Estimated by a model fitted to DFT

Calculations on the Lu-Sr pair (Lu_Hf–Sr_Hf) in orthorhombic HfO2 (space group Pca21) with surrogate HSE06 yield a complex binding energy ((Lu_Hf-Sr_Hf)^- from Lu_Hf^- + Sr_Hf^0, > 0 is attractive) of 0.22 eV.
With estimated HSE06, we obtain for the Ge-Pd pair (Ge_Si–Pd_C) in zincblende SiC a complex binding energy (neutral defects, > 0 is attractive) of 0.1 eV.
With ML-HSE06, we obtain for the As-Ba pair (As_N–Ba_Ga) in alpha-GaN a complex binding energy ((As_N-Ba_Ga)^3+ from As_N^+ + Ba_Ga^+ + h⁺, > 0 is attractive) of 1.14 eV.
With surrogate HSE06, we obtain for C on Al's site next to Fe on Al's site in alpha-Al2O3 (space group R-3c) a complex binding energy ((C_Al-Fe_Al)^- from C_Al^0 + Fe_Al^-, > 0 is attractive) of 1.09 eV.
With ML-predicted HSE06, we obtain for the P-Sn pair (P_Ge–Sn_Si) in zincblende Si0.5Ge0.5 (an ordered alloy) a complex binding energy (neutral defects, > 0 is attractive) of 0.29 eV.
With ML-predicted HSE06, we obtain for the C-F pair (C_O–F_i) in hexagonal GeO2 a complex binding energy ((C_O-F_i)^+ from C_O^2+ + F_i^-, > 0 is attractive) of 3.42 eV.
With estimated HSE06, we obtain for Ga on Zr's site next to Li on Zr's site in monoclinic ZrO2 (space group P21/c) a complex binding energy ((Ga_Zr-Li_Zr)^+ from Ga_Zr^0 + Li_Zr^+, > 0 is attractive) of 1.12 eV.
Calculations on the Co-H pair (Co_i–H_i) in diamond cubic Si (space group Fd-3m) with surrogate HSE06 yield a complex binding energy ((Co_i-H_i)^0 from Co_i^+ + H_i^-, > 0 is attractive) of 1.27 eV.